Estimated by a model fitted to DFT

Crystal; Symmetry; Case; Functional; Remark; Result
diamond-cubic Ge; -; Fe interstitial directly beside In at a site normally held by Ge; ML-HSE06; -; neutral complex dissociation energy 0.93 eV
Hf0.5Zr0.5O2 in hafnia's polar orthorhombic form, with Hf and Zr in alternate (001) planes; -; B in interstitial configuration in charge state +1; estimated HSE06; -; long-range migration barrier 1.3 eV
quartz (SiO2); P3221; single O vacancy and Fe substituting for Si side by side; estimated HSE06; -; binding energy with pair and constituents neutral 2.42 eV
bixbyite In2O3; Ia-3; complex of substitutional O on the In sublattice and an O atom at an interstitial site; ML-estimated HSE06; -; binding energy of the neutral pair 1.82 eV
TiO2; -; As(O) diffusing via V(O), q = +1, anatase; ML-r2SCAN; -; activation energy for migration 2.21 eV
zinc-blende InP; -; Be_i defect and the Zr-on-In substitution on neighbouring sites; estimated HSE06; shallow levels aren't counted; (+3/+1) level measured from the valence band maximum 0.87 eV
beta-Ga2O3; C2/m; nearest-neighbor pair of a Nb_Ga substitution and a Ca_Ga substitution; surrogate HSE06; -; equilibrium binding energy at mid-gap 1.07 eV
rutile SnO2; -; Br_O substitution next to Ca replacing a Sn atom; estimated HSE06; -; binding energy of the complex formed via Br_O(+1) + Ca_Sn(0) → Br_O–Ca_Sn(+1) 1.93 eV
In0.5Ga0.5As, with In and Ga in alternate (001) planes (the real alloy is mostly random); -; B on Ga's site next to interstitial N; ML-predicted HSE06; -; binding energy, neutral complex from neutral partners 0.66 eV
wurtzite AlN; P63mc; single La atom replacing Al in the first coordination shell of the Al vacancy; ML-HSE06; -; binding energy (positive if they attract) (Fermi level at mid-gap) 0.95 eV
α-Al2O3; -; As in place of one Al atom next to a S atom occupying an O site; estimated HSE06; -; defect-pair binding energy for As_Al(+2) + S_O(0) → As_Al–S_O(+2) 1.07 eV
wurtzite BeO; P63mc; Se_O-Y_Be complex; surrogate HSE06; -; association energy for Se_O(+1) + Y_Be(+1) → Se_O–Y_Be(+2) -0.1 eV
Si; Fd-3m; migration of interstitial C, diamond-cubic, charge -2; ML-r2SCAN; -; migration energy 0.66 eV
h-BN; P63/mmc; Al_B-Zr_B pair; surrogate HSE06; -; binding energy (attraction positive) for Al_B(-1) + Zr_B(-1) → Al_B–Zr_B(-2) 0.67 eV
α-GaN; -; nearest-neighbor pair of a Sb_Ga substitution and substitutional silver on the gallium sublattice; estimated HSE06; shallow levels aren't counted; transition level above valence band (+1/0) 0.92 eV
ZrO2; -; interstitial Na atom with charge +1, monoclinic; surrogate HSE06; -; migration barrier 2.36 eV